Q: What does ML-r²SCAN give for the Mg-Pd compound MgPd$_4$ (No. 87)?
A: The B$_0$ is 153 GPa.

Task: estimate the ML-r²SCAN+rVV10 result for a neutral vacant selenium site (VSe) in magnesium cadmium selenide MgCdSe$_2$ (No. 31) (at the Se-rich extreme).
Answer: formation enthalpy 3.23 eV

Q: What does ML-r²SCAN give for melt-quenched amorphous iron-scandium-phosphorus-carbon (46 at.% Fe, 20 at.% Sc, 25 at.% P and 9 at.% C) (remark: a learned potential made the glass)?
A: The density is 5.35 g/cm^3.

Q: What does ML-r²SCAN give for the tin telluride Sn$_{19}$Te$_{36}$ (No. 164)?
A: The G is 10.8 GPa.

Q: What does ML-r²SCAN give for a (101)-oriented surface of Zr-Co-Ga-Al compound Zr$_2$Co$_2$Ga$_3$Al$_7$ (No. 107)?
A: The H adsorption energy (r2SCAN) is -0.78 eV.

Q: What does ML-r²SCAN+rVV10 give for SnHVO$_4$ (011) (No. 14)?
A: The ionization potential is 5.68 eV.

Task: estimate the ML-HSE06 + spin-orbit coupling result for an Al$_{0.75}$Ga$_{0.25}$P$_{0.8125}$Sb$_{0.1875}$/Zn$_{0.25}$Cd$_{0.25}$Mg$_{0.5}$S heterostructure, (001) orientation, at the in-plane lattice constant of Ge (remark: this method failed a lab check).
Answer: conduction band step from Al$_{0.75}$Ga$_{0.25}$P$_{0.8125}$Sb$_{0.1875}$ to Zn$_{0.25}$Cd$_{0.25}$Mg$_{0.5}$S 0.02 eV

Task: estimate the ML-r²SCAN result for a-SiO$_2$/(P,Tm)O$_x$/a-HfO$_2$ (P:Tm = 75:25 in the interlayer) (remark: a learned potential made the glass; this method failed a lab check; the HfO2 is largely crystalline).
Answer: ΔV$_T$ -0.380 V

Task: estimate the ML-rev-vdW-DF2 result for the titanium tungsten sulfide Ti$_{15}$WS$_{32}$ (No. 166).
Answer: formation energy -1.33 eV/atom

Q: What does ML-r²SCAN give for the lanthanum aluminum nitride LaAlN$_2$ (No. 108)?
A: The formation energy is -1.50 eV/atom.

Task: estimate the ML-r²SCAN result for the Ti-Cu-Zn compound TiCuZn (No. 194).
Answer: free-carrier plasma frequency 3.97 eV

Task: estimate the ML-r²SCAN+rVV10 with HSE06 band edges result for bcc W (110) on tetragonal Pr$_2$O$_2$Te (103) (remark: this method failed a lab check; 4f levels left out).
Answer: E$_c$ − E$_F$ at the interface 0.75 eV

Q: What does ML-HSE give for C$_7$H$_{15}$B$_{10}$CoS$_2$ (No. 2)?
A: The predicted VBM–CBM gap is 2.78 eV.

Task: estimate the ML-r²SCAN result for the (110) surface of LiNi2Al (Fm-3m).
Answer: E$_{vac}$ − E$_F$ 4.20 eV

Q: What does ML-r²SCAN+rVV10 with HSE06 band edges give for rock-salt GdSb (100) on orthorhombic PbBr$_2$ (101) (remark: this method failed a lab check; 4f levels left out)?
A: The E$_c$ − E$_F$ at the interface is 0.57 eV.

Q: What does ML-r²SCAN give for the potassium barium gallium oxide KBa$_2$Ga$_5$O$_{10}$ (No. 11)?
A: The average electron effective mass is 0.39 mₑ.